Estimated by a model fitted to DFT

ML-HSE06 gives Se on O's site next to interstitial K in alpha-quartz SiO2 in P3221 (remark: shallow levels aren't counted) a +2/+1 thermodynamic level (from VBM) of 0.65 eV.
ML-estimated HSE06 predicts that S substituting for N paired with substitutional Se on the N sublattice in wurtzite AlN (remark: shallow levels aren't counted) has an energy of the +1/0 transition above the valence band top of 5.08 eV.